Q: What does ML-r²SCAN+rVV10 give for Sn4PSe3S (C2/m)?
A: The (ρλ)_max (worst transport axis) is 29.2 ×10⁻¹⁶ Ω m².